Machine-learning estimates, not calculations

compound & theory & remark & W_sep [J m⁻²] \\
\hline
TiB₂(0001) [P6/mmm]/SrO(100) [Fm-3m] & ML-predicted r2SCAN+rVV10 & this method failed a lab check: work of separation & 1.14 \\
Fm-3m ScS(100) on P4/nmm ZrS(001) & ML-predicted r2SCAN+rVV10 & - & 0.99 \\
V₃S(101) [I-42m]/ZrH₂(101) [I4/mmm] & ML-predicted r2SCAN+rVV10 & - & 2.61 \\
LaPd₃(110) [Pm-3m]/SrZrO₃(001) [Pnma] & ML-predicted r2SCAN+rVV10 & this method failed a lab check: work of separation & 1.87 \\
MgF₂(101) [P4₂/mnm]/Sr₃P₂O₈(0001) [R-3m] & ML-predicted r2SCAN+rVV10 & - & 0.63 \\
PtSi(011) [Pnma]/Ga(001) [Cmce] & ML-predicted r2SCAN+rVV10 & - & 1.64 \\
FeNi₃(111) [Pm-3m]/NdB₆(111) [Pm-3m] & ML-predicted r2SCAN+rVV10 & - & 2.97 \\
InS(100) [Pnnm]/CdS(110) [F-43m] & ML-predicted r2SCAN+rVV10 & - & 0.59 \\
MgAg(110) [Pm-3m]/Ti₂GaC(10-10) [P6₃/mmc] & ML-predicted r2SCAN+rVV10 & - & 1.48 \\
Sr(001) deposited on wurtzite-structured BeO(11−20) & ML-predicted r2SCAN+rVV10 & this method failed a lab check: a work of adhesion's change between two substrates & 0.47 \\
PtGe₂(110) [Pnnm]/BaS(100) [Fm-3m] & ML-predicted r2SCAN+rVV10 & this method failed a lab check: work of separation & 0.55 \\
P63/mmc WS2(0001) on Pnma La2TiO5(100) & ML-predicted r2SCAN+rVV10 & - & 0.44 \\
Tb(10-10) [P6₃/mmc]/SrS(100) [Fm-3m] & ML-predicted r2SCAN+rVV10 & this method failed a lab check: work of separation & 0.69 \\
P42/mnm TaO2(101) on P63/mmc AuSn(0001) & ML-predicted r2SCAN+rVV10 & - & 1.74 \\
Be(0001) on RuB2(210) (ruthenium diboride structure) & ML-predicted r2SCAN+rVV10 & this method has passed no lab check, and failed one on pairs that react & 3.45 \\
LaCu₂(10-11) [P6/mmm]/Cr₃C₂(001) [Pnma] & ML-predicted r2SCAN+rVV10 & - & 3.15 \\
CdBr₂(0001) [P6₃mc] [4H polytype]/SrTe(100) [Fm-3m] & ML-predicted r2SCAN+rVV10 & - & 0.25 \\
MnIr(110) [P4/mmm]/RuO₂(100) [P4₂/mnm] & ML-predicted r2SCAN+rVV10 & - & 3.35 \\
TaN(10-10) [P-62m]/Nb₅Ge₃(110) [I4/mcm] & ML-predicted r2SCAN+rVV10 & - & 4.15 \\
P41212 SiO2(001) on F-43m BeS(100) & ML-predicted r2SCAN+rVV10 & - & 2.95 \\
Ta₂GaC(0001) [P6₃/mmc]/Ir₂Si(010) [Pnma] & ML-predicted r2SCAN+rVV10 & - & 5.95 \\
KTbS₂(10-14) [R-3m]/AgCl(110) [Fm-3m] & ML-predicted r2SCAN+rVV10 & - & 0.94 \\
P6/mmm SrAg5(10-10) on Cmcm InVO4(010) & ML-predicted r2SCAN+rVV10 & this method failed a lab check: work of separation & 2.05 \\
I4/mcm Zr2Si(001) on Fm-3m Co2FeGa(100) & ML-predicted r2SCAN+rVV10 & - & 4.6 \\
WN(0001) [P-6m2]/LuS(100) [Fm-3m] & ML-predicted r2SCAN+rVV10 & - & 4.37 \\
Ru₇B₃(10-10) [P6₃mc]/CuBSe₂(103) [I-42d] & ML-predicted r2SCAN+rVV10 & this method failed a lab check: work of separation & 2.22 \\
LaSe(100) [Fm-3m]/CaMg₂As₂(10-11) [P-3m1] & ML-predicted r2SCAN+rVV10 & this method failed a lab check: work of separation & 0.88 \\
Ag(111) [Fm-3m]/Po(100) [Pm-3m] & ML-predicted r2SCAN+rVV10 & - & 1.14 \\
ZrGe₂(010) [Cmcm]/YSi(010) [Cmcm] & ML-predicted r2SCAN+rVV10 & - & 2.47 \\
Pm-3m PrCd(111) on P63/mmc Ta2AlC(0001) & ML-predicted r2SCAN+rVV10 & - & 3.06 \\
TaRu(111) [P4/mmm]/WSi₂(110) [I4/mmm] & ML-predicted r2SCAN+rVV10 & - & 5.19 \\
Cu(111) on Mo-ended Mo3Si(001) (A15 structure) & ML-predicted r2SCAN+rVV10 & this method has passed no lab check, and failed one on pairs that react & 3.07 \\